Ta4Cu2O11 [Cc] was studied in ML-r2SCAN with spin–orbit coupling, where its r²SCAN bandgap including SOC equals 1.76 eV.
ordered CaTe0.25S0.75 [P4/mmm] was studied in ML-r2SCAN with spin–orbit coupling, where its r²SCAN bandgap including SOC equals 1.62 eV.